Estimated by a model fitted to DFT

Within ML-r2SCAN+rVV10, TiC(100)/ZnGa$_2$Se$_4$(001) (remark: this method failed a lab check: work of separation) is found to have a work of separation of 0.9 J m⁻². Within ML-r2SCAN+rVV10, a film of Ca(001) on rock salt-structured NbN(110) (remark: this method has passed no lab check, and failed one on pairs that react) is found to have a work of separation of 2.8 J m⁻². HfTe$_5$(010)/V$_2$GaC(0001) was studied in ML-r2SCAN+rVV10, where its work of separation equals 2.2 J m⁻². Within ML-r2SCAN+rVV10, Pm-3m NdHg(100) on I4/m Nb5Se4(110) is found to have a work of separation of 1.7 J m⁻². Sb$_2$S$_3$(100)/TmOI(001) was studied in ML-r2SCAN+rVV10, where its work of separation equals 0.2 J m⁻². BiOF(001)/LaCuO$_2$(01-12) was studied in ML-r2SCAN+rVV10, where its work of separation equals 0.8 J m⁻². Within ML-r2SCAN+rVV10, hexagonal CdSe(11-20)/Bi$_2$O$_2$Te(112) is found to have a work of separation of 0.4 J m⁻². Within ML-r2SCAN+rVV10, a film of Y(0001) on rock salt-structured NaCl(110) (remark: this method failed a lab check: a work of adhesion's change between two substrates) is found to have a work of separation of 0.8 J m⁻². Within ML-r2SCAN+rVV10, NiB(111)/CuAu(110) is found to have a work of separation of 2.9 J m⁻². NbAu$_2$(10-10)/NbSe$_3$(001) was studied in ML-r2SCAN+rVV10, where its work of separation equals 2.6 J m⁻². Within ML-r2SCAN+rVV10, PmPo(100)/cubic TaN(100) is found to have a work of separation of 1.5 J m⁻². PbF$_2$(110)/AlGaAs$_2$(001) [zincblende (100)] was studied in ML-r2SCAN+rVV10, where its work of separation equals 0.5 J m⁻². P21/m HfTe3(001) on Ibam Ba2ZnAs2(010) was studied in ML-r2SCAN+rVV10 (remark: this method failed a lab check: work of separation), where its work of separation equals 0.6 J m⁻². Within ML-r2SCAN+rVV10, TaSb$_2$(20-1)/AlN(11-20) (remark: this method failed a lab check: work of separation) is found to have a work of separation of 0.9 J m⁻². I4/mmm In(101) on Pm-3m SrHg(100) was studied in ML-r2SCAN+rVV10, where its work of separation equals 1.5 J m⁻². Within ML-r2SCAN+rVV10, CuAu(101)/NbC(100) is found to have a work of separation of 2.1 J m⁻². Within ML-r2SCAN+rVV10, W$_2$B(001)/SrO$_2$(001) (remark: this method failed a lab check: work of separation) is found to have a work of separation of 5.6 J m⁻². Within ML-r2SCAN+rVV10, Fe$_3$Al$_2$Si$_4$(001)/Ru(0001) is found to have a work of separation of 4.8 J m⁻². Within ML-r2SCAN+rVV10, ScPt$_3$(111)/TaN(11-20) [P-62m] is found to have a work of separation of 2.3 J m⁻². Within ML-r2SCAN+rVV10, I4/mcm Ta2Si(112) on I41/amd TbPO4(110) (remark: this method failed a lab check: work of separation) is found to have a work of separation of 1.6 J m⁻². ZrSe$_3$(001)/CuAlSe$_2$(110) was studied in ML-r2SCAN+rVV10, where its work of separation equals 0.4 J m⁻². SiTe$_2$(0001)/BAs(110) was studied in ML-r2SCAN+rVV10 (remark: this method failed a lab check: work of separation), where its work of separation equals 0.5 J m⁻². A15 W(110)/PtS(101) was studied in ML-r2SCAN+rVV10 (remark: this method failed a lab check: work of separation), where its work of separation equals 3.5 J m⁻². Ta$_5$Si$_3$(110)/In(001) was studied in ML-r2SCAN+rVV10, where its work of separation equals 2.5 J m⁻². Within ML-r2SCAN+rVV10, CaGe$_2$O$_5$(10-1)/Rb$_2$HgO$_2$(110) is found to have a work of separation of 0.8 J m⁻². Within ML-r2SCAN+rVV10, BaAg$_2$(011)/TmIn$_3$(110) is found to have a work of separation of 1.4 J m⁻². Within ML-r2SCAN+rVV10, HfGe$_2$(010)/Ca$_3$GeO(121) (remark: this method failed a lab check: work of separation) is found to have a work of separation of 1.4 J m⁻². Within ML-r2SCAN+rVV10, PaAs$_2$(001)/KCl(100) (remark: this method failed a lab check: work of separation) is found to have a work of separation of 0.3 J m⁻². a film of Cu$_3$Au(111) on FeB-structured ZrSi(111) was studied in ML-r2SCAN+rVV10 (remark: this method has passed no lab check, and failed one on pairs that react), where its work of separation equals 2.7 J m⁻². Within ML-r2SCAN+rVV10, KBrO$_3$(11-20)/Au$_2$O$_3$(010) is found to have a work of separation of 1.2 J m⁻². Within ML-r2SCAN+rVV10, ScPt(110)/MgAs$_4$(100) (remark: this method failed a lab check: work of separation) is found to have a work of separation of 1.5 J m⁻². R-3m KTbS2(10-14) on Fm-3m SrF2(110) was studied in ML-r2SCAN+rVV10, where its work of separation equals 0.7 J m⁻².